Values estimated by a neural network for possibly hypothetical materials.

[ML-r2SCAN+rVV10] CsBeBr3 (space group C2/m): mh = 4 m₀
[ML-r²SCAN] PbTa2PS2 (space group P-6m2, no. 187), neutral point defect V_S, S-rich limit: E_form = 3.5 eV
[ML-r²SCAN] Li2VO3 (space group C2/m), (11-2) surface: hydrogen adsorption energy calculated with the r²SCAN functional = 0.0 eV
[ML-DD-r2SCANH with spin-orbit coupling] calcium beryllium selenide CaBe4Se5 (space group R3m, no. 160): estimated bandgap energy = 3.0 eV
[ML-r²SCAN] strontium ruthenium fluoride SrRuF6 (space group C2, no. 5), at T = 300 K: lattice thermal conductivity κl in the absence of isotopic disorder = 1.0 W/(m K)
[ML-r2SCAN+rVV10] Tl(0001) on LaScO3(001) (remark: this method failed a lab check): interfacial cleavage energy = 0.6 J/m^2
[ML-r²SCAN] hafnium zirconium zinc nitride HfZrZnN (space group Cmcm, no. 63), neutral point defect V_Zn, Zn-rich limit: E_form = 2.1 eV
[ML-r²SCAN] Nb2RhSi2 (space group C2/m): plasma frequency = 2.6 eV
[ML-r2SCAN+rVV10] film of tetragonal SnO2(100) on cubic Ar(111) (remark: this method failed a lab check): work of separation (WoS) = 0.1 J/m^2
[ML-r2SCAN with hybrid band edges] amorphous Ta0.9Nb0.1O2.14N0.24 on GaN (remark: a learned potential made the glass; this method failed a lab check): conduction band offset (CBO, Ta0.9Nb0.1O2.14N0.24 minus GaN) = 0.9 eV
[ML-r²SCAN] LaPr2YSc2O9 (space group R-3c) (remark: without LO-TO splitting): maximum zone-center phonon frequency (no LO-TO splitting) = 693 1/cm
[ML-r²SCAN] intermetallic SrCa2Zn2 (space group P4/mbm, no. 127): G = 12 GPa
[ML-r²SCAN] Y6As5Se (space group C2/m): G = 57 GPa
[ML-r2SCAN+rVV10 with HSE06 band edges] orthorhombic CuTe(001) on triclinic HfZrO4(001) [baddeleyite (001)] (remark: this method failed a lab check): electron injection barrier = 2.2 eV
[ML-r²SCAN] scandium rhenium nitride Sc3ReN (space group Pm-3m, no. 221), (221) face: surface energy per unit area = 1.6 J/m^2
[ML-r²SCAN] a-SiO2/a-HfO2 heterostructure with a ternary oxide interlayer of 75 cation% La and 25 cation% Na (remark: a learned potential made the glass; this method failed a lab check; the HfO2 is largely crystalline): gate threshold voltage shift = -0.97 V
[ML-HSE] Ge2Si (space group C2), (30-2) surface, from the bulk band edges: valence band maximum below the vacuum level = 5.0 eV
[ML-r2SCAN+rVV10] intermetallic Rh2Au (space group P4/nmm, no. 129): estimated bandgap energy = 0.0 eV
[ML-r2SCAN+rVV10, from the Fermi surface] TiSn2SbTe (space group I4mm, no. 107): average plasma frequency ωp = 3.4 eV
[ML-r²SCAN] K2SrScW2O9 (space group P3m1), (01-11) surface: surface energy per unit area = 1.2 J/m^2
[ML-r2SCAN+rVV10] K3Y3In4Se12 (space group I-42d), neutral In vacancy, In-rich: E_form = 3.6 eV
[ML-r²SCAN] C9H22ClNO6 (space group P-1, no. 2): αV/3 at 300 K = 26 ×10⁻⁶ K⁻¹
[ML-r2SCAN with hybrid band edges] amorphous B0.5Er0.5O1.29N0.14 on GaN (remark: a learned potential made the glass; this method failed a lab check; 4f levels left out): conduction band offset (CBO, B0.5Er0.5O1.29N0.14 minus GaN) = 2.6 eV
[ML-r²SCAN] PdSn3 contact to AlGaSb2(001): specific interface energy γi = 0.4 J/m^2
[ML-r2SCAN+rVV10] antimony (space group R-3m, no. 166), dilute solid solution of manganese: solution energy relative to the elemental solute = 0.6 eV
[ML-r²SCAN] IrPb gate electrode on amorphous HfO2 (remark: a learned potential made the glass): rigid work of separation = 0.2 J/m^2
[ML-r²SCAN] silver nickel selenide AgNiSe2 (space group P6_3/mmc, no. 194), (10-13) face: WF = 5.3 eV
[ML-HSE] non-crystalline As19Te31S50 (at.%) (remark: a learned potential made the glass): estimated band gap excluding tail states = 1.8 eV
[ML-r²SCAN] ZrNb2Mo (space group Immm): plasma frequency = 6.1 eV
[ML-r2SCAN+rVV10] film of tetragonal CuAlSe2(110) on orthorhombic CrB(111) (remark: this method failed a lab check): work of separation (WoS) = 1.4 J/m^2
[ML-r²SCAN] Sc3CuGa2 (space group P4/mmm): formation energy = -0.5 eV atom⁻¹
[ML-r2SCAN+rVV10] non-crystalline P6Te75Se19 (at.%) (remark: a learned potential made the glass): Young's modulus = 18 GPa